Rough figures, taken from calculations and perturbed at random.

Modelling MoSTe on WS2 (remark: this method failed a lab check: barrier for holes) with approximate r²SCAN+rVV10 with HSE06 band edges, one finds that the valence-band offset (bottom layer minus the top layer) is -1.09 eV.
The short answer is that the approximate HSE06 segregation energy from bulk GaAs for Fe substituting for Ga or In at the In$_{0.25}$Ga$_{0.75}$As/GaAs(001) interface (incorporated dose: 1.56x10^14 at/cm2) is -0.11 eV.
Applied to arsenic hopping between interstitial positions in TiO$_2$ (P4$_2$/mnm, No. 136, rutile, charge state +5) (remark: The test that the top is a first-order saddle didn't settle), approximate r2SCAN gives the upper bound on the 3D migration barrier as 1.5 eV.
The approximate r2SCAN number for the most negative segregation energy of Al solute in Au at 700 K is -0.51 eV.
The short answer is that the approximate HSE06 site-energy difference ΔE (Al$_{0.25}$Ga$_{0.75}$As interior − GaAs interior) for the Al$_{0.25}$Ga$_{0.75}$As/GaAs(001) heterojunction with an interfacial H interstitial (incorporated dose: 1.56x10^14 at/cm2) is about 0.02 eV.
In approximate r2SCAN, the energy of the lowest-lying structure found with net charge 0 and pair distance 3.85 Å, referenced to the closest pair associated with O on F's site next to a vacancy of F in CaF2 (Fm-3m) is about 0.2 eV.
For the phosphorus interstitial at site 2 (3 Zr and 3 Si neighbours) in an amorphous Zr$_{0.50}$Si$_{0.50}$ contact layer on silicon (sample 2), we find the approximate r²SCAN (VASP, relaxed) ΔΦ$_{Bn}$ to be about -0.1 eV.
